Neither calculated nor measured, every value below is a machine-learned model's estimate of what the named method would find. Some random noise has been added.

Based on ML-predicted r2SCAN, the segregation energy (energy change on moving the dopant from inside the semiconductor to its most stable interface site) for a single Co interstitial at the interface that Si(110) forms with YPt2 (relaxed from COD 2310882) (remark: an idealized interface) is estimated at -2.2 eV.
For an extra Al atom between lattice sites at the plane of contact between LaPd3 and SiGe(001) (remark: an idealized interface), the interfacial segregation energy (energy at the preferred interface site, taking the semiconductor interior as zero) expected from ML-predicted r2SCAN is about -3.5 eV.
Within ML-predicted r2SCAN, the segregation energy (best interface site versus semiconductor bulk, negative values favour pile-up) for V3Si on Si(110) with interstitial Hf at the interface (remark: an idealized interface) comes to -2.5 eV.
ML-predicted r2SCAN | a single Si atom replacing Ge placed at the La5Si3 (relaxed from COD 1531377)-on-Ge(001) interface (remark: an idealized interface) | best-site segregation energy | about 0.03 eV
The ML-predicted r2SCAN prediction for the interfacial dopant segregation energy of a single Cl interstitial at an interface site in the W (bcc)/Ge(110) stack (remark: an idealized interface) is -3.3 eV.
ML-predicted r2SCAN interface segregation energy for a single Na interstitial in the interfacial region of Ir/Si(001) (remark: an idealized interface): -2.1 eV.
With the ML-predicted r2SCAN functional, the segregation energy (best interface site versus semiconductor bulk, negative values favour pile-up) for an extra Li atom between lattice sites at the plane of contact between Ti2AlN (MAX phase) and Si(001) (remark: an idealized interface) works out to -0.8 eV.
Going by ML-predicted r2SCAN, the interface segregation energy (referenced to the dopant inside the semiconductor, negative if the best interface site attracts it) for one Be atom in place of a host Si atom where Rh meets Si(111) (remark: an idealized interface) should be -2.0 eV.
The interfacial segregation energy (energy at the preferred interface site, taking the semiconductor interior as zero) that ML-predicted r2SCAN assigns to the ErSb/Si(110) interface with Al occupying one Si site (remark: an idealized interface) is about -0.82 eV.
The ML-predicted r2SCAN number for the energy of segregation (dopant at the optimal interface site minus dopant in the semiconductor) of a single Co interstitial placed at the CrGe-on-Si(111) interface (remark: an idealized interface) is -2.30 eV.
Turning to the vanadium interstitial at an interface site in the TiPdGe (relaxed from COD 8102974)/Si(001) stack (remark: an idealized interface), the ML-predicted r2SCAN segregation energy amounts to -2.37 eV.
The value we adopt for the ML-predicted r2SCAN best-site segregation energy of interstitial O where Ni2In3 (relaxed from COD 1538148) meets Si(001) (remark: an idealized interface) is -0.2 eV.
What does ML-predicted r2SCAN give for the interface segregation energy of a single Sb atom replacing Si at the interface between Hf5Ge3 (Mn5Si3 type) and SiGe(110) (remark: an idealized interface)? -0.47 eV.
The entry for an extra Ru atom between lattice sites at the plane of contact between Lu5Si3 and Si(001) (remark: an idealized interface) records the ML-predicted r2SCAN interface segregation energy (lowest-energy interface site minus semiconductor bulk site) as -2.6 eV.
